ML-r2SCAN predicts that the (110) surface of RbUSbO6 (P41) (from the bulk band edges) has an ionization potential of 6.32 eV.